Estimated by a model fitted to DFT

Crystal; Symmetry; Case; Functional; Remark; Result
4H-silicon carbide; -; Al atom occupying a C lattice site complexed with a B atom occupying a Si lattice site (AlC–BSi); estimated HSE06 hybrid DFT; -; complex binding energy (energy released on pairing) for Fermi energy at the conduction band edge 0.12 eV
monoclinic hafnia; No. 14; Br hopping between interstitial positions, q=+3; ML-predicted HSE06 hybrid DFT; -; migration barrier 2.39 eV
α-aluminum oxide; -; Zn atom occupying an Al lattice site complexed with an O interstitial (Zn_Al–Oᵢ); ML-estimated HSE06 hybrid DFT; shallow levels aren't counted; (+1/+2) CTL above the VBM 0.16 eV